Estimated by a model fitted to DFT

We ran surrogate r2SCAN+rVV10 on CoAl(100) on a ScTe(10-13) substrate and found that its interface separation energy is 3.9 J m⁻².